Formula  Symmetry  Functional  Result
La-Pt-Al compound LaPt$_{2}$Al  R-3m, no. 166  ML-r2SCAN  shear modulus 38 GPa
Sr$_{2}$RuIrO$_{6}$ (strontium ruthenium iridium oxide)  C2/m, no. 12  ML-r2SCAN  bulk modulus B$_{0}$ 177 GPa